ML-r²SCAN+rVV10 shifted to the HSE06 gap predicts that B8P4I6 in P-1 has a direct absorption at 589 nm of 0.0 per μm.
ML-r²SCAN gives Y4MnSb (yttrium manganese antimonide) in Imma a states at the Fermi level of 0.655 per eV per atom.
ML-r²SCAN + SOC gives ordered Cs0.25K1.75AgRhBr6 in P-3m1 a conduction spin splitting coefficient α of 0.0000 eV Å.
ML-r²SCAN gives LiGa6Si (lithium gallium silicide) in R-3m a highest phonon frequency of 361 cm-1.